ML estimates for materials that may not exist

ML-r2SCAN gives glassy (In2O3)0.587(TiO2)0.286(SnO2)0.127 (remark: a learned potential made the glass) a dielectric constant κ (static) of 18.1.